Machine-learning estimates, not calculations

A hafnium divacancy in monoclinic HfO2 [No. 14] was studied in ML-predicted HSE06, where its pair binding energy (positive = bound) for (Va(Hf)-Va(Hf))⁻⁴ from Va(Hf)⁻² + Va(Hf)⁻² equals 1.39 eV.